Surrogate-model predictions (not calculations):

crystal & space group & functional & elastic stiffness constant C11 [GPa] \\
\hline
BiSeI & Pnma & ML-r2SCAN+rVV10 & 32 \\